These calculated values have been blurred a little, so none is exact

crystal & space group & system & method & remark & result \\
\hline
SnO2 & P42/mnm & Ta migration by the vacancy mechanism, rutile, on Sn's site, paired with a vacancy of Sn, charge -3 & approximate r2SCAN & - & migration enthalpy (along [0 0 1]) 3.73 eV \\
Al2O3 & R-3c & substitutional C on the O sublattice diffusing with a O vacancy in the 0 charge state, corundum & approximate HSE06 & - & diffusion barrier (in all three dimensions) 3.23 eV \\
BN & P63/mmc & Mn interstitial carrying total charge +2, hexagonal, unpaired electrons: 5 & approximate r2SCAN & - & energy barrier for diffusion (excluding formation) (within the (0 0 1) plane) 0.35 eV \\
BAs & F-43m & In interstitial [+1], zinc-blende & approximate r2SCAN & In r2SCAN another form that isn't compact lies up to 0.4 eV below the one that the barrier counts from & long-range migration barrier (at least along [1 0 0]) 2.14 eV \\